A fitted model's guesses for materials that may not exist (not simulated directly).

Formula & Method & Remark & Electron injection barrier [eV] \\
\hline
Pnma NiGe(001) on P-31m BaSb2O6(11-20) & ML-r²SCAN+rVV10 with HSE06 band edges & this method failed a lab check & 1.11 \\
Nb (100) (Im3̄m) on an AgGaSe₂ (101) (I4̄2d) substrate & ML-r²SCAN+rVV10 with HSE06 band edges & this method failed a lab check & 0.32 \\
P6/mmm TaB2(10-11) on Fm-3m CaSe(100) & ML-r²SCAN+rVV10 with HSE06 band edges & this method failed a lab check & 1.02 \\
Gd₂BiO₂ (101) (I4/mmm) on a NaCl (100) (Fm3̄m) substrate, fit 2 & ML-r²SCAN+rVV10 with HSE06 band edges & this method failed a lab check; 4f levels left out & 1.79 \\
Ti₈C₅ (011̄2) (R3̄m) on a MoS₂ (0001) (P6₃/mmc) substrate & ML-r²SCAN+rVV10 with HSE06 band edges & this method failed a lab check & 0.51 \\
Pd₃Sn (100) (Pm3̄m) on a TiO₂ (110) (P4₂/mnm) substrate & ML-r²SCAN+rVV10 with HSE06 band edges & this method failed a lab check & 0.51 \\
SrSn₂As₂ (0001) (R3̄m) on a NaInSe₂ (101̄4) (R3̄m) substrate & ML-r²SCAN+rVV10 with HSE06 band edges & this method failed a lab check & 0.20 \\
Zr₃Si (100) (P4₂/n) on an Y₃TaO₇ (010) (C222₁) substrate & ML-r²SCAN+rVV10 with HSE06 band edges & this method failed a lab check & 0.69 \\
YSi₂ (001) (I4₁/amd) on a BaSnF₆ (101̄0) (R3̄) substrate & ML-r²SCAN+rVV10 with HSE06 band edges & this method failed a lab check & 0.92 \\
Fm-3m Cu(110) on Pnma Cs2S(101) & ML-r²SCAN+rVV10 with HSE06 band edges & this method failed a lab check & 1.25 \\
V (110) (Im3̄m) on an AgScSe₂ (0001) (P3̄m1) substrate, fit 3 & ML-r²SCAN+rVV10 with HSE06 band edges & this method failed a lab check & 0.20 \\
Fm-3m Co2FeAl(111) on R-3m LaSb5O12(10-11) & ML-r²SCAN+rVV10 with HSE06 band edges & this method failed a lab check & 1.26 \\
Ccce AuSn4(001) on F-43m NdPdBi(110) & ML-r²SCAN+rVV10 with HSE06 band edges & this method failed a lab check; 4f levels left out & 0.26 \\
Fd-3m TiW(110) [bcc (110)] on R-3c Ga2O3(0001) & ML-r²SCAN+rVV10 with HSE06 band edges & this method failed a lab check & 0.46 \\
Os (0001) (P6₃/mmc) on a SiO₂ (101) (P4₁2₁2) substrate & ML-r²SCAN+rVV10 with HSE06 band edges & this method failed a lab check & 3.42 \\
LaNi₂ (100) (Fd3̄m) on a RbF (100) (Fm3̄m) substrate & ML-r²SCAN+rVV10 with HSE06 band edges & this method failed a lab check & 0.63 \\
HfIr₃ (100) (Pm3̄m) on a CaMg₂Sb₂ (0001) (P3̄m1) substrate & ML-r²SCAN+rVV10 with HSE06 band edges & this method failed a lab check & 0.40 \\
RuO₂ (101) (P4₂/mnm) on a ZnSe (100) (F4̄3m) substrate & ML-r²SCAN+rVV10 with HSE06 band edges & this method failed a lab check & 1.60 \\
NdSe (100) (Fm3̄m) on a SrIn₂P₂ (0001) (P6₃/mmc) substrate & ML-r²SCAN+rVV10 with HSE06 band edges & this method failed a lab check; 4f levels left out & 0.84 \\
VRh₃ (111) (Pm3̄m) on a SnSb₂Te₄ (0001) (R3̄m) substrate & ML-r²SCAN+rVV10 with HSE06 band edges & this method failed a lab check & -0.16 \\
ZrGe₂ (010) (Cmcm) on a NaCl (100) (Fm3̄m) substrate & ML-r²SCAN+rVV10 with HSE06 band edges & this method failed a lab check & 1.18 \\
Ti₂AlN (0001) (P6₃/mmc) on an AgScO₂ (011̄2) (R3̄m) substrate, fit 3 & ML-r²SCAN+rVV10 with HSE06 band edges & this method failed a lab check & 0.93 \\
In (110) (I4/mmm) on a CsCl (110) (Pm3̄m) substrate & ML-r²SCAN+rVV10 with HSE06 band edges & this method failed a lab check & 2.92 \\
NiSi₂ (110) (Fm3̄m) on a Ta₃N₅ (001) (Cmcm) substrate & ML-r²SCAN+rVV10 with HSE06 band edges & this method failed a lab check & 0.36 \\